Machine-learning estimates, not calculations

## trigonal CaSb2O6(10-12) grown on tetragonal Cu2ZnGeS4(001)
ML-predicted r2SCAN+rVV10 results
work of separation: 1 J/m²

## Cu(111) on Ti-ended Ti5Si3(0001) (Mn5Si3 structure)
ML-predicted r2SCAN+rVV10 results
remark: this method has passed no lab check, and failed one on pairs that react
work of separation: 2.93 J/m²

## Fm-3m K2S(111) on R-3c Ga2O3(10-11)
ML-predicted r2SCAN+rVV10 results
work of separation: 1.41 J/m²

## Pnnm NiSb2(110) on Fm-3m LaH2(110)
ML-predicted r2SCAN+rVV10 results
work of separation: 1.62 J/m²

## Cmc21 Ca3Ti2O7(100) on P63mc GaN(11-20)
ML-predicted r2SCAN+rVV10 results
work of separation: 2.35 J/m²

## rhombohedral Ni3S2(10-11) grown on rhombohedral AgInO2(01-12)
ML-predicted r2SCAN+rVV10 results
remark: this method failed a lab check: work of separation
work of separation: 0.95 J/m²

## cubic CoAl(110) grown on tetragonal PdHg(101)
ML-predicted r2SCAN+rVV10 results
work of separation: 2.64 J/m²

## cubic YN(100) grown on cubic PbTe(100)
ML-predicted r2SCAN+rVV10 results
work of separation: 0.6 J/m²

## cubic FeCo(110) grown on cubic BaNbO3(100)
ML-predicted r2SCAN+rVV10 results
work of separation: 2.71 J/m²

## hexagonal Sr(0001) grown on cubic FeCo(110)
ML-predicted r2SCAN+rVV10 results
work of separation: 2.32 J/m²

## Im-3m K(111) on R-3m GeSb2Te4(0001)
ML-predicted r2SCAN+rVV10 results
remark: this method failed a lab check: work of separation
work of separation: 0.92 J/m²

## Ag(001) on TaC(001) (rock salt structure)
ML-predicted r2SCAN+rVV10 results
remark: this method has passed no lab check, and failed one on pairs that react
work of separation: 1.66 J/m²